Estimates, from a fitted model

For each compound: ML-estimated E_g [eV]; ML-estimated Knoop hardness [GPa]; ML-estimated enthalpy of formation ΔH_f [eV per atom]
Si0.04Ge0.96O2: 4.94 9.7 -1.99
ZnGa2Se3S: 2.75 3.09 -0.85
LiZr1.6Y0.4N3: 2.06 13.2 -1.64
Ba2SrAlN3: 1.64 4.74 -0.97
Li0.6Ag0.4InTe2: 1.25 1.28 -0.53
LiB2O4: 6.93 7.1 -2.60
CsZr1.1Te0.9O6: 3.73 6.2 -2.36
KNiSb0.2As0.8O4: 3.38 3.59 -1.70
LiCu3B2O6: 2.45 6.5 -1.75
Ba2InSbS5: 2.46 2.01 -1.40
K2PtBr5.92Cl0.08: 1.83 0.82 -1.16
MnNiNb4O12: 2.28 8.8 -2.65
Ag1.9H0.1TeAsO11: 1.97 2.68 -0.48
In8S7.71Se7.29: 1.73 1.57 -0.58
Nb0.39O3P0.61Rb: 3.95 3.38 -2.64
RbRu(SO4)2: 2.14 5.2 -1.59
Hg2MgO3: 2.56 3.68 -1.30
Ca5(Ga2Se5)2: 2.30 2.56 -1.52
Cd0.994Bi0.006Te: 1.49 0.60 -0.50
Tl0.2Bi1.8Se3: 0.48 1.10 -0.32
MnGe9O20: 3.72 9.4 -1.92
CdSi0.85Ge0.15P2: 2.16 8.8 -0.27
Al2Se2.9Te0.1 (space group Cc): 3.07 3.40 -1.15
Hg4ZnIn0.1Ga1.9Te8: 0.81 1.12 -0.31